{"compound": "Sr2CrRuO6", "space_group": "R-3", "system": "neutral missing chromium atom (VCr), Cr-rich limit", "method": "ML-r2SCAN meta-GGA", "E_form [eV]": 7.09}
{"compound": "SrSiTeO6", "space_group": "P312", "method": "ML-r2SCAN meta-GGA", "bulk modulus B [GPa]": 124}
{"compound": "KTa0.5Nb0.5O3/YGaO3 interface on a (001) CaZrO3 substrate", "method": "an ML model of a dielectric-dependent hybrid + SOC", "remark": "this method failed a lab check", "valence band lineup (KTa0.5Nb0.5O3 measured from YGaO3) [eV]": 0.19}
{"compound": "TiNi2Ga on ZnSe(001)", "method": "ML-r2SCAN meta-GGA", "interfacial energy σ [J m⁻²]": 0.51}
{"compound": "BaTe(100)/bcc W(100) interface", "method": "ML-r2SCAN+rVV10", "remark": "this method failed a lab check", "interfacial work of separation [J m⁻²]": 1.59}
{"compound": "amorphous As–Se (13 at.% As and 87 at.% Se)", "method": "ML-r2SCAN+rVV10", "remark": "a learned potential made the glass", "formation energy per atom [eV per atom]": 0.06}
{"compound": "amorphous La0.66Ti0.25B0.09Ox", "method": "ML-r2SCAN meta-GGA", "remark": "a learned potential made the glass", "static dielectric constant": 23.2}
{"compound": "amorphous Si-Al-O-N (cation ratio Si:Al = 78:22, N/(N+O) = 0.2)", "method": "ML-r2SCAN meta-GGA", "remark": "a learned potential made the glass", "estimated E_gap (incl. tail states) [eV]": 4.03}
{"compound": "MgGa6SiO12", "space_group": "R-3", "system": "(21-31) slab", "method": "ML-r2SCAN+rVV10", "surface energy σ [J m⁻²]": 1.71}
{"compound": "Immm K2PtS2(011) on I-4 Cu2ZnSnS4(001)", "method": "ML-r2SCAN+rVV10 with HSE06 band edges", "valence band lineup (K2PtS2 measured from Cu2ZnSnS4) [eV]": -0.20}
{"compound": "amorphous Si–Te–Se (30 at.% Si, 46 at.% Te and 24 at.% Se)", "method": "ML-r2SCAN meta-GGA", "remark": "a learned potential made the glass", "static dielectric constant": 8.9}
{"compound": "MoSi2N4 monolayer supported on Ru(11-20)", "method": "ML-r2SCAN+rVV10", "Wad (unrelaxed) [J m⁻²]": 0.86}